Estimates from a network trained on simulations (not first-principles results)

Within ML-r2SCAN+rVV10, Rb4H2S (#141) is found to have a me* of 0.70 m0.
Within ML-DFT-r2SCAN, amorphous 95.4SiO2–2.6Ta2O5–2.1TiO2 (mol%) (remark: a learned potential made the glass) is found to have an estimated Eg including tail states of 4.52 eV.
amorphous As63Se37 was studied in ML-r2SCAN+D3 (remark: a learned potential made the glass), where its estimated E_gap (excl. tail states) equals 1.49 eV.
P-421m BaS3(101) on P4/nmm LaCuOS(001) was studied in ML-r2SCAN+rVV10 with HSE06 band edges, where its valence-band edge of BaS3 above that of LaCuOS equals -0.81 eV.
N on the Se site (N_Se) in AgTmSe2 (#19) (under the most favorable growth conditions for the defect) was studied in ML-r2SCAN with HSE06 band edges (remark: further charges may be stable), where its defect formation energy with EF halfway between the VBM and CBM equals 1.90 eV.
Within ML-DFT-HSE06, a Se-on-Zn antisite defect (Se_Zn) in ordered Zn0.25Mg0.75Se (#215) (remark: further charges may be stable) is found to have a (+/0) donor level above the valence band of 0.84 eV.
Within ML-r2SCAN+rVV10, CsIrCl6 (R-3m) is found to have a plasma energy of 0.96 eV.
CdTe/Cd0.9375Mg0.0625Te on CdTe(110) was studied in ML-HSE06+SOC (remark: this method failed a lab check), where its conduction-band edge of Cd0.9375Mg0.0625Te above that of CdTe equals 0.04 eV.